Machine-learning estimates

Calculations on Zn0.75Cd0.25S0.625Te0.375/Al0.9375Ga0.0625As on Ge(110) with ML-HSE06 with spin–orbit coupling (remark: this method failed a lab check) yield a conduction-band offset (Al₀.₉₃₇₅Ga₀.₀₆₂₅As minus Zn₀.₇₅Cd₀.₂₅S₀.₆₂₅Te₀.₃₇₅) of 0.26 eV.
With ML-HSE06 with spin–orbit coupling, we obtain for the interface of In₀.₇₅Ga₀.₂₅As with GaSb on AlAs₀.₅₆₂₅Sb₀.₄₃₇₅(001) (remark: this method failed a lab check) a conduction-band offset (GaSb minus In₀.₇₅Ga₀.₂₅As) of 0.97 eV.
Calculations on the interface of In₀.₃₇₅Al₀.₃₁₂₅Ga₀.₃₁₂₅P with Al₀.₈₁₂₅Ga₀.₁₈₇₅As on GaAs(110) with ML-HSE06 with spin–orbit coupling (remark: this method failed a lab check) yield a conduction-band offset (Al₀.₈₁₂₅Ga₀.₁₈₇₅As minus In₀.₃₇₅Al₀.₃₁₂₅Ga₀.₃₁₂₅P) of -0.02 eV.
With ML-HSE06 with spin–orbit coupling, we obtain for Zn0.1875Mg0.8125S/Ge on In0.1875Al0.6875Ga0.125P(110) (remark: this method failed a lab check) a conduction-band offset (Ge minus Zn₀.₁₈₇₅Mg₀.₈₁₂₅S) of -0.48 eV.
Calculations on the interface of In₀.₃₇₅Ga₀.₆₂₅As with AlAs₀.₆₈₇₅P₀.₃₁₂₅ on GaAs(001) with ML-HSE06 with spin–orbit coupling (remark: this method failed a lab check) yield a conduction-band offset (AlAs₀.₆₈₇₅P₀.₃₁₂₅ minus In₀.₃₇₅Ga₀.₆₂₅As) of 0.29 eV.
With ML-HSE06 with spin–orbit coupling, we obtain for Zn0.625Mg0.375S0.9375Te0.0625/GaAs on GaAs(001) (remark: this method failed a lab check) a conduction-band offset (GaAs minus Zn₀.₆₂₅Mg₀.₃₇₅S₀.₉₃₇₅Te₀.₀₆₂₅) of -0.26 eV.
With ML-HSE06 with spin–orbit coupling, we obtain for the interface of In₀.₅Al₀.₅Sb with InAs on In₀.₂₅Al₀.₇₅Sb(001) (remark: this method failed a lab check) a conduction-band offset (InAs minus In₀.₅Al₀.₅Sb) of -1.32 eV.
Calculations on the interface of GaAs with In₀.₂₅Ga₀.₇₅As₀.₂₅Sb₀.₇₅ on InP(110) with ML-HSE06 with spin–orbit coupling (remark: this method failed a lab check) yield a conduction-band offset (In₀.₂₅Ga₀.₇₅As₀.₂₅Sb₀.₇₅ minus GaAs) of 0.48 eV.
With ML-HSE06 with spin–orbit coupling, we obtain for the interface of MgS₀.₄₃₇₅Se₀.₅₆₂₅ with ZnSe on GaAs(001) (remark: this method failed a lab check) a conduction-band offset (ZnSe minus MgS₀.₄₃₇₅Se₀.₅₆₂₅) of -0.43 eV.
Calculations on In0.625Al0.375As0.625Sb0.375/GaAs0.0625P0.9375 on GaAs(001) with ML-HSE06 with spin–orbit coupling (remark: this method failed a lab check) yield a conduction-band offset (GaAs₀.₀₆₂₅P₀.₉₃₇₅ minus In₀.₆₂₅Al₀.₃₇₅As₀.₆₂₅Sb₀.₃₇₅) of 0.14 eV.
Calculations on the interface of GaAs₀.₅P₀.₅ with In₀.₄₃₇₅Al₀.₅₆₂₅As₀.₁₈₇₅P₀.₈₁₂₅ on In₀.₂₅Ga₀.₇₅As(001) with ML-HSE06 with spin–orbit coupling (remark: this method failed a lab check) yield a conduction-band offset (In₀.₄₃₇₅Al₀.₅₆₂₅As₀.₁₈₇₅P₀.₈₁₂₅ minus GaAs₀.₅P₀.₅) of 0.01 eV.
Calculations on the interface of In₀.₇₅Ga₀.₂₅As with Al₀.₁₂₅Ga₀.₈₇₅As on GaAs(001) with ML-HSE06 with spin–orbit coupling (remark: this method failed a lab check) yield a conduction-band offset (Al₀.₁₂₅Ga₀.₈₇₅As minus In₀.₇₅Ga₀.₂₅As) of 0.61 eV.
Calculations on InAs/Al0.125Ga0.875As0.0625Sb0.9375 on Al0.1875Ga0.8125Sb(001) with ML-HSE06 with spin–orbit coupling (remark: this method failed a lab check) yield a conduction-band offset (Al₀.₁₂₅Ga₀.₈₇₅As₀.₀₆₂₅Sb₀.₉₃₇₅ minus InAs) of 0.89 eV.
With ML-HSE06 with spin–orbit coupling, we obtain for the interface of Ge₀.₈₇₅Sn₀.₁₂₅ with Si₀.₂₅Ge₀.₇₅ on Ge(110) (remark: this method failed a lab check) a conduction-band offset (Si₀.₂₅Ge₀.₇₅ minus Ge₀.₈₇₅Sn₀.₁₂₅) of 0.16 eV.
With ML-HSE06 with spin–orbit coupling, we obtain for the interface of In₀.₂₅Ga₀.₇₅N with In₀.₀₆₂₅Ga₀.₉₃₇₅N on Al₀.₁₈₇₅Ga₀.₈₁₂₅N(0001) (remark: this method failed a lab check) a conduction-band offset (In₀.₀₆₂₅Ga₀.₉₃₇₅N minus In₀.₂₅Ga₀.₇₅N) of 0.51 eV.
Calculations on the interface of AlAs₀.₈₇₅Sb₀.₁₂₅ with InP on InP(110) with ML-HSE06 with spin–orbit coupling (remark: this method failed a lab check) yield a conduction-band offset (InP minus AlAs₀.₈₇₅Sb₀.₁₂₅) of -0.48 eV.
With ML-HSE06 with spin–orbit coupling, we obtain for the interface of Zn₀.₃₁₂₅Cd₀.₆₈₇₅Te with CdSe₀.₅Te₀.₅ on GaSb(001) (remark: this method failed a lab check) a conduction-band offset (CdSe₀.₅Te₀.₅ minus Zn₀.₃₁₂₅Cd₀.₆₈₇₅Te) of -0.60 eV.
Calculations on the interface of In₀.₅Ga₀.₅As₀.₇₅Sb₀.₂₅ with In₀.₅Ga₀.₅As₀.₆₈₇₅Sb₀.₃₁₂₅ on GaSb(001) with ML-HSE06 with spin–orbit coupling (remark: this method failed a lab check) yield a conduction-band offset (In₀.₅Ga₀.₅As₀.₆₈₇₅Sb₀.₃₁₂₅ minus In₀.₅Ga₀.₅As₀.₇₅Sb₀.₂₅) of 0.05 eV.
With ML-HSE06 with spin–orbit coupling, we obtain for In0.375Al0.1875Ga0.4375As0.5625Sb0.4375/In0.625Al0.25Ga0.125Sb on GaSb(001) (remark: this method failed a lab check) a conduction-band offset (In₀.₆₂₅Al₀.₂₅Ga₀.₁₂₅Sb minus In₀.₃₇₅Al₀.₁₈₇₅Ga₀.₄₃₇₅As₀.₅₆₂₅Sb₀.₄₃₇₅) of 0.50 eV.
Calculations on In0.5625Ga0.4375As/GaAs on In0.375Al0.625As(001) with ML-HSE06 with spin–orbit coupling (remark: this method failed a lab check) yield a conduction-band offset (GaAs minus In₀.₅₆₂₅Ga₀.₄₃₇₅As) of 0.29 eV.
Calculations on the interface of In₀.₈₁₂₅Ga₀.₁₈₇₅As₀.₃₁₂₅P₀.₆₈₇₅ with AlAs₀.₆₂₅Sb₀.₃₇₅ on InSb(001) with ML-HSE06 with spin–orbit coupling (remark: this method failed a lab check) yield a conduction-band offset (AlAs₀.₆₂₅Sb₀.₃₇₅ minus In₀.₈₁₂₅Ga₀.₁₈₇₅As₀.₃₁₂₅P₀.₆₈₇₅) of 0.70 eV.
With ML-HSE06 with spin–orbit coupling, we obtain for In0.375Ga0.625As/In0.8125Ga0.1875As0.5P0.5 on InP(001) (remark: this method failed a lab check) a conduction-band offset (In₀.₈₁₂₅Ga₀.₁₈₇₅As₀.₅P₀.₅ minus In₀.₃₇₅Ga₀.₆₂₅As) of 0.10 eV.
With ML-HSE06 with spin–orbit coupling, we obtain for Hg0.6875Cd0.3125Te/Zn0.125Cd0.125Mg0.75Te on CdTe(001) (remark: this method failed a lab check) a conduction-band offset (Zn₀.₁₂₅Cd₀.₁₂₅Mg₀.₇₅Te minus Hg₀.₆₈₇₅Cd₀.₃₁₂₅Te) of 1.56 eV.
Calculations on the interface of AlAs₀.₆₂₅P₀.₃₇₅ with GaAs₀.₀₆₂₅Sb₀.₉₃₇₅ on InP(001) with ML-HSE06 with spin–orbit coupling (remark: this method failed a lab check) yield a conduction-band offset (GaAs₀.₀₆₂₅Sb₀.₉₃₇₅ minus AlAs₀.₆₂₅P₀.₃₇₅) of 0.45 eV.
Calculations on Zn0.4375Cd0.5625Se/In0.6875Al0.25Ga0.0625As0.9375Sb0.0625 on Cd0.375Mg0.625S0.125Se0.6875Te0.1875(001) with ML-HSE06 with spin–orbit coupling (remark: this method failed a lab check) yield a conduction-band offset (In₀.₆₈₇₅Al₀.₂₅Ga₀.₀₆₂₅As₀.₉₃₇₅Sb₀.₀₆₂₅ minus Zn₀.₄₃₇₅Cd₀.₅₆₂₅Se) of -0.10 eV.
Calculations on the interface of In₀.₃₁₂₅Al₀.₄₃₇₅Ga₀.₂₅N with GaN on GaSb(0001) with ML-HSE06 with spin–orbit coupling (remark: this method failed a lab check) yield a conduction-band offset (GaN minus In₀.₃₁₂₅Al₀.₄₃₇₅Ga₀.₂₅N) of 0.04 eV.
With ML-HSE06 with spin–orbit coupling, we obtain for the interface of In₀.₆₂₅Ga₀.₃₇₅As with AlAs on InP(110) (remark: this method failed a lab check) a conduction-band offset (AlAs minus In₀.₆₂₅Ga₀.₃₇₅As) of 0.77 eV.
Calculations on AlAs0.1875P0.8125/In0.6875Ga0.3125P on GaAs(001) with ML-HSE06 with spin–orbit coupling (remark: this method failed a lab check) yield a conduction-band offset (In₀.₆₈₇₅Ga₀.₃₁₂₅P minus AlAs₀.₁₈₇₅P₀.₈₁₂₅) of 0.20 eV.
With ML-HSE06 with spin–orbit coupling, we obtain for Si0.65625Ge0.21875Sn0.125/Si on InP0.8125Sb0.1875(001) (remark: this method failed a lab check) a conduction-band offset (Si minus Si₀.₆₅₆₂₅Ge₀.₂₁₈₇₅Sn₀.₁₂₅) of -0.27 eV.
Calculations on the interface of Cd₀.₉₃₇₅Mg₀.₀₆₂₅Te with InSb on Zn₀.₁₈₇₅Cd₀.₈₁₂₅Te(001) with ML-HSE06 with spin–orbit coupling (remark: this method failed a lab check) yield a conduction-band offset (InSb minus Cd₀.₉₃₇₅Mg₀.₀₆₂₅Te) of -0.47 eV.
With ML-HSE06 with spin–orbit coupling, we obtain for the interface of In₀.₀₆₂₅Al₀.₉₃₇₅Sb with Al₀.₃₇₅Ga₀.₆₂₅Sb on In₀.₂₅Ga₀.₇₅Sb(001) (remark: this method failed a lab check) a conduction-band offset (Al₀.₃₇₅Ga₀.₆₂₅Sb minus In₀.₀₆₂₅Al₀.₉₃₇₅Sb) of -0.29 eV.
With ML-HSE06 with spin–orbit coupling, we obtain for Al0.5625Ga0.4375As0.1875Sb0.8125/In0.0625Al0.25Ga0.6875As0.1875Sb0.8125 on GaSb(110) (remark: this method failed a lab check) a conduction-band offset (In₀.₀₆₂₅Al₀.₂₅Ga₀.₆₈₇₅As₀.₁₈₇₅Sb₀.₈₁₂₅ minus Al₀.₅₆₂₅Ga₀.₄₃₇₅As₀.₁₈₇₅Sb₀.₈₁₂₅) of -0.35 eV.